Fe3Zn (space group P63/mmc, hexagonal), Fe_Zn–Zn_Fe double antisite, charge: 0; ML-r²SCAN; close anti-site pair energy: 0.33 eV
Fe2Ni5As2O13 (space group P21/c), Ni and As on each other's sites, charge: 0; ML-r2SCAN+U; close anti-site pair energy: 2.02 eV